Machine-learning estimates, not calculations

Formula & Method & Remark & W_sep [J m-2] \\
\hline
cubic Li2AgSb(110) with a tetragonal CoPt(100) overlayer & ML-r²SCAN+rVV10 & this method failed a lab check: work of separation & 2.56 \\
monoclinic TiS3(10-1) with an orthorhombic Ag2GeO3(001) overlayer & ML-r²SCAN+rVV10 & - & 0.91 \\